Rough figures, taken from calculations and perturbed at random

monoclinic HfO2, complex of S replacing an O atom and a vacant Hf site; approximate HSE06 (remark: S_O–v_Hf can rearrange into a lower defect); thermodynamic -2/-4 level above the valence band: 3 eV
diamond cubic Si, arsenic atom occupying a silicon site next to a selenium atom occupying a silicon site; approximate HSE06; binding energy (positive if they attract) (between neutral defects): 0.56 eV
cubic Y2O3 (space group Ia-3), 1NN complex of Ge at a site normally held by Y with the Zr_Y substitutional defect; approximate HSE06; energy of the 0/-1 transition above the valence band top: 4.47 eV
wurtzite GaN (space group P63mc), C_Ga-V_N pair; approximate HSE06 (remark: C_Ga–v_N can rearrange into a lower defect); +2/+1 level, VBM-referenced: 1.9 eV
wurtzite AlN, Be_Al substitution paired with a Ge atom occupying an Al site; approximate HSE06; position of the +1/0 level above the VBM: 1.05 eV
3C-SiC (space group F-43m), nearest-neighbor pair of a missing carbon atom and a N_C substitution; approximate HSE06; energy lowering upon pairing, N_C(+1) + v_C(0) → N_C–v_C(+1): 0.08 eV
BN, interstitial S atoms carrying total charge 0, zinc-blende; approximate r2SCAN; energy barrier for diffusion (excluding formation) (in all three dimensions): 4.83 eV
ZrSiO4 (space group I41/amd), migration of interstitial Hf, zircon-type, charge +4; approximate HSE06; rate-limiting migration barrier (along [0 0 1]): 1.21 eV
La2O3, Ru_int in the +1 charge state, hexagonal, unpaired electrons: 1; approximate r2SCAN; kinetic barrier to long-range diffusion (within the (0 0 1) plane): 1.92 eV
alpha-quartz SiO2 (space group P3221), nearest-neighbour pair of one Sn atom in place of a host Si atom and C on the Si sublattice; approximate HSE06 (remark: the host may rearrange around C_Si–Sn_Si(-2)); association energy for C_Si(0) + Sn_Si(-1) + e⁻ → C_Si–Sn_Si(-2): 3.09 eV
crystalline InGaZnO4, with Ga and Zn ordered in rows, complex of Li in place of one Zn atom and a N_O substitution; approximate HSE06 (remark: Li_Zn–N_O(+4) has rearranged away from the named sites; Li_Zn–N_O(+4) may not be converged; N_O(+4) may not be converged); binding energy associated with Li_Zn(0) + N_O(+4) → Li_Zn–N_O(+4): 1.09 eV
rutile GeO2, Al at a site normally held by Ge as a nearest neighbour of substitutional Ga on the Ge site; approximate HSE06; neutral-state association energy: 0.2 eV
monoclinic ZrO2, Si occupying one Zr site adjacent to Nb at a site normally held by Zr; approximate HSE06; pair binding energy at total charge +2: 0.19 eV
β-Ga2O3 (space group C2/m), Cl_O substitutional defect immediately neighbouring the H_i defect; approximate HSE06; neutral complex dissociation energy: -0.86 eV
Hf0.5Zr0.5O2 in hafnia's polar orthorhombic form, with Hf and Zr in alternate (001) planes, C_O-N_O complex; approximate HSE06 (remark: C_O–N_O(+5) may not be converged; a level of C_O–N_O may be missing); transition level for +5/+3 relative to the VBM: 2.53 eV
zinc-blende GaAs, nearest-neighbor pair of a H_i interstitial and a Te atom occupying an As site; approximate HSE06; binding energy with the Fermi level at the conduction band's bottom: 0.6 eV
α-Al2O3, Ga on Al's site next to Si on Al's site; approximate HSE06 (remark: some electrons of Ga_Al–Si_Al(-3) may be the host's own); transition level above valence band (-1/-3): 7.51 eV
zinc-blende SiGe, one C atom in place of a host Si atom paired with a vacancy left by a missing Si atom at nearest-neighbour distance, an ordered alloy; approximate HSE06 (remark: C_Si–v_Si(-2) can rearrange into a lower defect; C_Si–v_Si(-3) can rearrange into a lower defect; C_Si–v_Si can rearrange into a lower defect; at or just beyond a band edge in HSE06); -2/-3 thermodynamic level (from VBM): 0.64 eV
InGaAs2 (space group P-4m2), diffusing Cl interstitials with charge -1, ordered zinc-blende; approximate HSE06 (remark: The lowest form's or the saddle's largest moves, in the smaller cell and then in HSE06, add up to over 0.8 Å, so HSE06's value is less sure); migration barrier (within the (0 0 1) plane): 0.6 eV
zinc-blende ZnSe, nearest-neighbor pair of a missing zinc atom and the selenium vacancy; approximate HSE06; binding energy (positive if they attract) (Fermi level at the conduction band's bottom): 0.71 eV
bulk 2H-WSe2, 0 state of Si_int; approximate HSE06; long-range migration barrier (within the (0 0 1) plane): 1.96 eV
TiO2, interstitial Ta atoms, q = +5, anatase; approximate r2SCAN (remark: In r2SCAN a form with the displaced host atom further from the guest, or the host further rearranged, lies up to 0.3 eV below the lowest compact form); migration barrier (in all three dimensions): 2.22 eV
rutile SnO2 (space group P42/mnm), nearest-neighbour configuration of In at a site normally held by Sn and the N-on-O substitution; approximate HSE06 (remark: In_Sn–N_O(+4) may not be converged); transition level above valence band (+4/+3): 0.8 eV
rock-salt MgO, vacant Mg site directly beside F substituting for O; approximate HSE06; +2/+1 level, VBM-referenced: -0.1 eV
fluorite CaF2, In interstitial carrying total charge +3; approximate r2SCAN (remark: r2SCAN's barrier changed by -0.52 eV from the smaller supercell to the larger, so it may not be converged in the cell's size; In r2SCAN a form with the displaced host atom further from the guest, or the host further rearranged, lies up to 0.4 eV below the lowest compact form; The lowest form's or the saddle's largest moves, in the smaller cell and then in HSE06, add up to over 0.8 Å, so HSE06's value is less sure); migration barrier (in all three dimensions): 1.83 eV
tetragonal SrTiO3, +2 state of Ag atom at an interstitial site, unpaired electrons: 1; approximate r2SCAN; hopping barrier for long-range diffusion (in all three dimensions): 2 eV
HfSiO4 (space group I41/amd), H_i defect with P at a site normally held by Si as its nearest neighbour; approximate HSE06 (remark: some electrons of P_Si–H_i(-4) may be the host's own; the host may rearrange around P_Si–H_i(-6); some electrons of P_Si–H_i(-6) may be the host's own; P_Si–H_i(-6) may not be converged); transition level above valence band (-4/-6): 7.09 eV